Machine-learning estimates, not calculations

Compound	Theory	Remark	Result
RbNdSe2(10-11) [R-3m]/HfO2(10-1) [P21/c] interface	estimated r2SCAN+rVV10	-	work of interfacial separation 0.9 J/m^2
TaAs(103) [I41md]/Pt2Si(101) [I4/mmm] interface	estimated r2SCAN+rVV10	-	work of interfacial separation 2.1 J/m^2
trigonal boria-structured B2O3(01−11)–Sn(100) interface	estimated r2SCAN+rVV10	this method failed a lab check: a work of adhesion's change between two substrates	work of separation (WoS) 0.3 J/m^2
Cmcm NbB(111) on Cmc21 Gd3GaO6(110)	estimated r2SCAN+rVV10	this method failed a lab check: work of separation	work of interfacial separation 1.7 J/m^2
CuAu(101) [P4/mmm]/Cu(111) [Fm-3m] interface	estimated r2SCAN+rVV10	-	work of interfacial separation 3.1 J/m^2
InGaAs2(100) [P-4m2] [zincblende (110)]/BaZnF4(010) [Cmc21] interface	estimated r2SCAN+rVV10	-	work of interfacial separation 0.6 J/m^2
F-43m LuNiSb(110) on C2/m Zn2V2O7(110)	estimated r2SCAN+rVV10	-	work of interfacial separation 1.5 J/m^2
InTe(100) [Fm-3m]/PaIr3(110) [Pm-3m] interface	estimated r2SCAN+rVV10	-	work of interfacial separation 2.6 J/m^2
spinel-structured MgAl2O4(001)–Ir(001) interface	estimated r2SCAN+rVV10	this method failed a lab check: a work of adhesion's change between two substrates	work of separation (WoS) 1.1 J/m^2
Pnma SrZrO3(001) on P4/nmm AcOCl(001)	estimated r2SCAN+rVV10	-	work of interfacial separation 0.7 J/m^2
MgAu(100) [Pm-3m]/HfB2(10-11) [P6/mmm] interface	estimated r2SCAN+rVV10	-	work of interfacial separation 2.3 J/m^2
P6/mmm SrPd5(10-10) on I-42d CaGeN2(101)	estimated r2SCAN+rVV10	this method failed a lab check: work of separation	work of interfacial separation 2.3 J/m^2
P6/mmm YbSi2(11-20) on P6/mmm YCu5(11-21)	estimated r2SCAN+rVV10	-	work of interfacial separation 2.5 J/m^2
Ni2Si(100) [Pnma]/V3Sb(110) [Pm-3n] interface	estimated r2SCAN+rVV10	-	work of interfacial separation 5.2 J/m^2
Pbca PdSe2(001) on Cmme Pb2OClF(010)	estimated r2SCAN+rVV10	-	work of interfacial separation 0.3 J/m^2
SrO(100) [Fm-3m]/Ba2OTe(001) [P4/nmm] interface	estimated r2SCAN+rVV10	-	work of interfacial separation 0.4 J/m^2
BiSe2(10-1) [C2/m]/SrZn2P2(0001) [P-3m1] interface	estimated r2SCAN+rVV10	-	work of interfacial separation 0.7 J/m^2
B-terminated aluminium diboride-structured ZrB2(0001)–Ti(0001) interface	estimated r2SCAN+rVV10	this method has passed no lab check, and failed one on pairs that react	work of separation (WoS) 7.1 J/m^2
C2/m TaSb2(001) on Cmcm Pd3S(001)	estimated r2SCAN+rVV10	-	work of interfacial separation 3.1 J/m^2
F-43m InP(100) on P4/nmm AgLaOS(001)	estimated r2SCAN+rVV10	-	work of interfacial separation 1.9 J/m^2
LaPd3(111) [Pm-3m]/C(0001) [P63/mmc] interface	estimated r2SCAN+rVV10	-	work of interfacial separation 0.7 J/m^2
P63/mmc La(0001) on P63/mcm Hf5Si3(0001)	estimated r2SCAN+rVV10	-	work of interfacial separation 2.7 J/m^2
Pm-3m TbMg(100) on Fddd Ag2SO4(011)	estimated r2SCAN+rVV10	this method failed a lab check: work of separation	work of interfacial separation 3.4 J/m^2
Cu(110) [Fm-3m]/SrO(100) [Fm-3m] interface	estimated r2SCAN+rVV10	this method failed a lab check: work of separation	work of interfacial separation 1.4 J/m^2
Pt3Ge(101) [I4/mcm]/LaPb3(110) [Pm-3m] interface	estimated r2SCAN+rVV10	-	work of interfacial separation 2.3 J/m^2
Ru2B3(10-10) [P63/mmc]/BaPdS2(110) [Cmcm] interface	estimated r2SCAN+rVV10	this method failed a lab check: work of separation	work of interfacial separation 1.4 J/m^2
YRh2(111) [Fd-3m]/CrB4(001) [Pnnm] interface	estimated r2SCAN+rVV10	-	work of interfacial separation 3.9 J/m^2
Mg4Ta2O9(0001) [P-3c1]/YAlO3(110) [Pnma] interface	estimated r2SCAN+rVV10	-	work of interfacial separation 2 J/m^2
BaHfN2(001) [P4/nmm]/Mg2SiO4(101) [Pnma] interface	estimated r2SCAN+rVV10	-	work of interfacial separation 1.7 J/m^2
PdCu3(111) [Pm-3m]/HfGe2(010) [Cmcm] interface	estimated r2SCAN+rVV10	-	work of interfacial separation 3.1 J/m^2
RhTe(10-10) [P63/mmc]/La(0001) [P63/mmc] interface	estimated r2SCAN+rVV10	-	work of interfacial separation 2.7 J/m^2
Sr3SnO(110) [Pm-3m]/BaSnO3(110) [Pm-3m] interface	estimated r2SCAN+rVV10	this method failed a lab check: work of separation	work of interfacial separation 1.5 J/m^2